Estimated by a model fitted to DFT

alpha-Al2O3 (space group R-3c), C_Al-Ni_i complex by surrogate HSE06 => binding energy (positive if they attract) (C_Al(+1) + Ni_i(0) → C_Al–Ni_i(+1)) 2.63 eV
alpha-SnO (space group P4/nmm), In_Sn-Na_Sn pair by surrogate HSE06 => complex binding energy, In_Sn(-1) + Na_Sn(-1) + 2 h⁺ → In_Sn–Na_Sn(0) 0.14 eV
zinc-blende GaAs, Zr_Ga substitutional defect as a nearest neighbour of Si at a site normally held by Ga by surrogate HSE06 => energy gain upon Si_Ga(+1) + Zr_Ga(+1) → Si_Ga–Zr_Ga(+2) -0.26 eV
h-BN (space group P63/mmc), substitutional Sr on the B site and B at a site normally held by N side by side by ML-predicted HSE06 => binding energy of the pair in charge state +2 3.86 eV
InGaZnO4 (space group P2/m), complex of Si in place of one In atom and Y replacing an In atom, an ordered alloy by ML-estimated HSE06 => binding energy for all-neutral constituents 0.2 eV
wurtzite AlN, Hf on Al's site next to Sn on Al's site by ML-estimated HSE06 => defect-pair binding energy for Hf_Al(-1) + Sn_Al(-1) → Hf_Al–Sn_Al(-2) 1.27 eV
4H-SiC, 1NN complex of F occupying one Si site with the F_i defect by ML-predicted HSE06 => binding energy of the neutral pair 4.79 eV
monoclinic HfO2 (space group P21/c), complex of carbon in place of one oxygen atom and a sodium atom occupying a hafnium site by estimated HSE06 => pair binding energy at total charge +5 3.69 eV